formula	method	remark	mass per unit volume [g/cm³]
amorphous Au71Bi29 oxide	ML-r²SCAN+rVV10	a learned potential made the glass	8.99
non-crystalline Si$_{0.68}$Al$_{0.32}$O$_{0.364}$N$_{0.984}$	ML-r²SCAN+rVV10	a learned potential made the glass	3.00
amorphous SiBON (24.5 at.% Si, 13.2 at.% B, 49.2 at.% O and 13.1 at.% N)	ML-r²SCAN+rVV10	a learned potential made the glass	2.21
non-crystalline Si$_{52}$Te$_{48}$ (at.%)	ML-r²SCAN+rVV10	a learned potential made the glass	4.03
a-Fe$_{63}$B$_{31}$C$_6$ (at.%)	ML-DFT-r2SCAN	a learned potential made the glass	7.00
non-crystalline Al$_{0.61}$Si$_{0.39}$O$_{0.994}$N$_{0.468}$	ML-r²SCAN+rVV10	a learned potential made the glass	2.97
a-Fe$_{89}$Zr$_{11}$ (at.%)	ML-DFT-r2SCAN	a learned potential made the glass	7.54
amorphous Ni44B39Ti17	ML-DFT-r2SCAN	a learned potential made the glass	6.70
amorphous B63Ga19Nb12Si6 oxide	ML-r²SCAN+rVV10	a learned potential made the glass	2.81
amorphous Ge75Zn13As7Ga5 oxide	ML-r²SCAN+rVV10	a learned potential made the glass	4.02
a-Co$_{69}$Sc$_9$B$_{19}$P$_3$ (at.%)	ML-DFT-r2SCAN	a learned potential made the glass	7.40
non-crystalline (Nb$_2$O$_5$)$_{0.66}$(La$_2$O$_3$)$_{0.34}$	ML-r²SCAN+rVV10	a learned potential made the glass	5.17